Surrogate-model predictions

With ML-predicted HSE06, we obtain for a complex of a substitutional Si impurity at the Zn site and a substitutional As impurity at the Zn site (Si_Zn–As_Zn) in zincite (ZnO) a complex binding energy (EF at the CBM, positive means attraction) of -0.82 eV.
With ML-estimated HSE06, we obtain for Si on Al's site next to Zn on Al's site in wurtzite AlN in P63mc (remark: shallow levels aren't counted) a (+1/0) level relative to the valence band maximum of 0.41 eV.
Calculations on a complex of a substitutional Sb impurity at the In site and a substitutional Nb impurity at the In site (Sb_In–Nb_In) in InGaZnO4 in P2/m, no. 10 (an ordered alloy) with estimated HSE06 yield a complex binding energy (Nb_In^{+2} + Sb_In^{+2} + 2 e⁻ → (Nb_In-Sb_In)^{+2}, positive means attraction) of -0.82 eV.
Calculations on In on Hf's site next to Si on Hf's site in HfZrO4 in Pc (an ordered alloy) with estimated HSE06 yield a complex binding energy (In_Hf^{-1} + Si_Hf^{0} → (In_Hf-Si_Hf)^{-1}, positive means attraction) of 0.35 eV.